However they are worded, all statements below give machine-learned estimates of the named method's results, not calculations or measurements. Some random noise has been added.

The ML-estimated HSE06 pair dissociation energy (energy needed to split the neutral pair into isolated neutral defects) for a defect pair in orthorhombic Si2N2O with Fe substituting for N next to an extra Co atom between lattice sites is 4.0 eV.
Going by ML-estimated HSE06, the pair binding strength (energy by which the neutral pair lies below its separate neutral constituents) for an extra Pt atom between lattice sites captured by a single O vacancy in ZnO should be 3.2 eV.
With the ML-estimated HSE06 functional, the pair binding energy for a pair of adjacent defects in fluorite CaF2 comprising C at a site normally held by F and one P atom in place of a host F atom (remark: all defects neutral) works out to about 5.4 eV.
The ML-estimated HSE06 number for the association energy (energy released on pairing, with all species neutral) of the first-neighbour pair formed by one Ag atom in an interstitial position and Mo at an interstitial site in fluorite CeO2 is 1.0 eV.
For Ge on the Sc sublattice and a vacancy on the Sc sublattice in adjacent positions in the bixbyite Sc2O3 lattice, ML-estimated HSE06 gives the binding energy (neutral pair relative to its separate neutral parts, positive if bound) as 4.5 eV.
Within the ML-estimated HSE06 approximation, the pair dissociation energy (energy needed to split the neutral pair into isolated neutral defects) for Fe substituting for Cu and one Sc atom in place of a host Cu atom on neighbouring sites in Cu2O takes the value about 1.7 eV.
